Output of a DFT surrogate for known or invented materials (not calculations).

[ML-r2SCAN] La₂Pd₉In (P4/mmm): estimated band gap = 0.00 eV